Estimates from a network trained on simulations for known or invented materials (not calculations).

rhombohedral Ca₂La₂TeSe₃(011̄2) slab (R3̄m) by ML-r2SCAN+rVV10 => vacuum work function 2.72 eV
monoclinic La₃CTe(100) slab (P2₁/m) by ML-r2SCAN+rVV10 => vacuum work function 2.98 eV
Hf3N2 (P-3m1), (10-13) surface by ML-DFT-r2SCAN => vacuum work function 3.35 eV
orthorhombic intermetallic NbAu₂(001) slab (Immm) by ML-DFT-PBEsol => vacuum work function 5.01 eV
rhombohedral titanium tantalum gold oxide (Ti₆Ta₃Au₄O₆) (R3̄m), (0001)-oriented surface by ML-DFT-r2SCAN => vacuum work function 4.50 eV
Ca2LaMg5 (I4/mmm), (112) surface by ML-DFT-PBEsol => vacuum work function 3.16 eV
Sc3FeSi3 (C2/m), (010) surface by ML-DFT-r2SCAN => vacuum work function 4.01 eV
orthorhombic HfTeS(010) slab (Immm) by ML-r2SCAN+rVV10 => vacuum work function 5.06 eV
orthorhombic silver technetium bromide (Ag₃TcBr₂) (Imm2), (010)-oriented surface by ML-DFT-r2SCAN => vacuum work function 4.79 eV
monoclinic intermetallic Ni₂ReAl(101̄) slab (P2₁/c) by ML-DFT-r2SCAN => vacuum work function 4.69 eV
Ho3Al14Cu4Ru5Pt3 (I4mm), (100) surface by ML-DFT-r2SCAN => vacuum work function 4.34 eV
Zr2C (I41/amd), (100) surface by ML-DFT-PBEsol => vacuum work function 3.51 eV
cubic nickel tantalum oxide (NiTaO₃) (Pm3̄m), (110)-oriented surface by ML-r2SCAN+rVV10 => vacuum work function 4.11 eV
WRu (P4/mmm), (100) surface by ML-DFT-r2SCAN => vacuum work function 4.18 eV
cubic intermetallic Y₂PdSn(111) slab (Fd3̄m) by ML-DFT-r2SCAN => vacuum work function 3.11 eV
cubic titanium zinc oxide (Ti₂ZnO) (Fm3̄m), (110)-oriented surface by ML-DFT-r2SCAN => vacuum work function 3.57 eV